Machine-learning estimates, not calculations

{"formula": "NbRu(101) (P4/mmm)/NbAs(101) (I41md) interface", "xc": "ML-estimated r2SCAN+rVV10", "ideal work of separation [J m⁻²]": 3.75}
{"formula": "YSi2(001) (I41/amd)/RuAl(100) (Pm-3m) interface", "xc": "ML-estimated r2SCAN+rVV10", "ideal work of separation [J m⁻²]": 5.49}